Estimates for ideal, clean interfaces

estimated r2SCAN+rVV10 gives orthorhombic ScGe(010) covered by cubic LaMg(100) a W_sep of 1.56 J/m2.
estimated r2SCAN+rVV10 predicts that Cmcm Fe3Al2Si4(001) on R-3m HgIn(10-14) has a W_sep of 2.13 J/m2.